Machine-learning estimates, not calculations

| compound | symmetry | system | theory | remark | result |
|---|---|---|---|---|---|
| diamond-cubic Ge | Fd-3m | interstitial Cr next to interstitial H | estimated HSE06 | shallow levels aren't counted | E(0/+) - E_VBM 0.43 eV |
| C | Fd-3m | Al–Mn complex (Al_C–Mnᵢ) | ML-predicted HSE06 | shallow levels aren't counted | E(+/2+) - E_VBM 0.13 eV |
| 4H-SiC | - | Re–Sc complex (Re_Si–Sc_Si) | ML-HSE06 | shallow levels aren't counted | E(−/0) - E_VBM 2.26 eV |
| HfO₂ | Pca2₁ | Al–Lu complex (Al_Hf–Lu_Hf) | ML-HSE06 | shallow levels aren't counted | E(2−/0) - E_VBM 1.44 eV |